Output of a DFT surrogate for possibly hypothetical materials (not first-principles results):

When Mg6Ir3Zn in C2/m is calculated with ML-r2SCAN, the reflectance (550 nm) is 48.8 %.
We ran ML-r2SCAN on AlPCl6 in R-3m, #166 and found that its r2SCAN gap without the coupling is 3.66 eV.